Neither calculated nor measured, every value below is a machine-learned model's estimate of what the named method would find. Some random noise has been added.

In the case of sulfur at an interstitial site complexed with silver on a lattice site in α-germanium, the pairing energy for neutral defects (energy released on pairing) from surrogate hybrid DFT (HSE06) is 0.73 eV.
The predicted interstitial binding energy (relative to the existing neutral cluster and a distant neutral interstitial, positive if bound) for the vacancy-dopant cluster B4V in diamond-cubic Ge (Fd-3m) with interstitial Nb attached, using surrogate hybrid DFT (HSE06), is 4.76 eV.
The surrogate hybrid DFT (HSE06) trapping energy (energy released when the neutral cluster binds one more neutral interstitial) for a single Hf interstitial attached to a monovacancy with two C substituted in its first shell in α-Ge is about 5.72 eV.
Surrogate hybrid DFT (HSE06) | B at an interstitial site next to S on a lattice site in diamond-cubic Ge (Fd-3m) | complex binding energy (> 0 is attractive) for neutral defects | about 3.47 eV
Our surrogate hybrid DFT (HSE06) estimate of the association energy (neutral defects, positive if bound) for a defect pair of a substitutional N impurity at the Si site and a substitutional Sc impurity at the Ge site in zinc blende Si₀.₅Ge₀.₅ (an ordered alloy) is about 2.8 eV.
Here the binding energy (positive if they attract) (between neutral defects) for a pair made of a substitutional cadmium atom and a substitutional sulfur atom (CdGe–SGe) in diamond-cubic germanium (Fd-3m, no. 227) is given by surrogate hybrid DFT (HSE06) as 2.1 eV.
According to surrogate hybrid DFT (HSE06), the pairing energy for neutral pair from neutral constituents (positive if bound) for Ta in an interstitial position adjacent to Co in an interstitial position in silicon equals 1.4 eV.
Surrogate hybrid DFT (HSE06) E_bind for neutral pair from neutral constituents (positive = bound) for B on Ge's site next to Hf on Ge's site in diamond-cubic Ge (Fd-3m): 0.8 eV.
For a system consisting of the complex formed when the W_i defect joins a dopant-vacancy complex of composition Be2V in α-germanium, the surrogate hybrid DFT (HSE06) incremental binding energy (separate cluster and interstitial minus the combined complex, all neutral) is about 2.7 eV.
Estimated incremental binding energy (separate cluster and interstitial minus the combined complex, all neutral) for an extra Sc atom between lattice sites bound to a vacancy decorated with three Sb on adjacent substitutional sites in diamond cubic Si (surrogate hybrid DFT (HSE06)): 2.1 eV.
For the E_b for neutral pair from neutral constituents (positive if bound) of Ca on Ge's site next to interstitial N in diamond-cubic Ge (Fd-3m), surrogate hybrid DFT (HSE06) yields 1.8 eV.
The surrogate hybrid DFT (HSE06) number for the complex binding energy for neutral pair from neutral constituents (> 0 is attractive) of As(Si)–Ta(Si) in zinc-blende SiGe (an ordered alloy) is about 0.28 eV.
In the surrogate hybrid DFT (HSE06) description of a pair made of Pt on a lattice site and S on a lattice site (PtSi–SSi) in elemental silicon (Si), the binding energy (positive if they attract) (between neutral defects) is about 2.22 eV.
Using surrogate hybrid DFT (HSE06), we find that the neutral-interstitial binding energy for a single Mn interstitial added to the CV complex in diamond cubic silicon is 4.1 eV.
What does surrogate hybrid DFT (HSE06) give for the binding energy of the complex for neutral defects (positive = bound) of Pt on Si's site next to interstitial Zn in zinc-blende SiGe (F-43m, an ordered alloy)? 1.9 eV.
The value we adopt for the surrogate hybrid DFT (HSE06) binding energy (positive if they attract) (between neutral defects) of a Ru_Si-Be_Ge pair in zinc-blende Si0.5Ge0.5 (F-43m, an ordered alloy) is 0.5 eV.
